Learned estimates of DFT results for materials that may not exist (not first-principles results).

Y12Rh5 (Fmm2) by ML-r²SCAN => ε2^inter(0.75 eV) 43.3
Sc2PtP (P2_1/m) by ML-r²SCAN => ε2^inter(0.75 eV) 17.7
Mg7CuSi8Ir7Se (P3m1) by ML-r²SCAN => ε2^inter(0.75 eV) 23.6
TiNi2Pd (P4/mmm) by ML-r²SCAN => ε2^inter(0.75 eV) 12.2
HfNi3Si2 (C2/m) by ML-r²SCAN => ε2^inter(0.75 eV) 49.1
Sc4FeRh3 (I4/mmm) by ML-r²SCAN => ε2^inter(0.75 eV) 62
PrOs2B2 (Fddd) by ML-r²SCAN => ε2^inter(0.75 eV) 25.1
V3MoRu (C2/m) by ML-r²SCAN => ε2^inter(0.75 eV) 59